Neither calculated nor measured, every value below is a machine-learned model's estimate of what the named method would find. Some random noise has been added.

Checked the ML-HSE06 defect binding energy (pair and separate parts all uncharged, positive means bound) for the nearest-neighbour configuration of Zr at an interstitial site and Fe at a site normally held by Ge in germanium and got about 1.94 eV.
The segregation energy that ML-r2SCAN assigns to the Hf_i defect at the interface between ZrSi (FeB type) and Ge(110) (remark: an idealized interface) is -3.56 eV.
The ML-HSE06 prediction for the pair binding energy (neutral charge states, negative if unbound) of the nearest-neighbour configuration of one Br atom in place of a host N atom and the Ag interstitial in BN (P63/mmc) is 2.21 eV.
This section concerns a pair of adjacent defects in crystalline InGaZnO4, with Ga and Zn ordered in rows comprising substitutional Re on the Ga site and the Ge_Ga substitutional defect, whose neutral-state binding energy in ML-HSE06 is -0.44 eV.
ML-r2SCAN | an interstitial Al atom at an interface site in the ScZn/Si(001) stack (remark: an idealized interface) | dopant segregation energy (best interface site relative to the semiconductor interior, negative if the interface is preferred) | -3.03 eV
Evaluating the energy of segregation (dopant at the optimal interface site minus dopant in the semiconductor) for an interstitial Zr atom at the junction of TaN (rock salt) and Si(111) (remark: an idealized interface) with ML-r2SCAN gives -2.3 eV.
[ML-r2SCAN+rVV10] The relaxed adhesion energy (work per area to split the interface, minimized over which surface keeps the impurity) for β-silicon nitride-type Si3N4(10-10) covered first with B at a coverage of 1/3 ML and then with Al(111) (remark: this method failed its lab check) is 2.8 J/m2.
Density functional theory with ML-HSE06 puts the binding energy (cost of moving the two defects far apart, all species neutral) for a single Fe atom replacing Si immediately neighbouring a single vanadium interstitial in silicon at 2.56 eV.
In the case of a complex of one vacancy and two Te and two Zn on adjoining lattice sites in germanium, the vacancy-dopant cluster binding energy (amount by which the neutral cluster lies below all its isolated neutral parts) from ML-HSE06 is 6.87 eV.
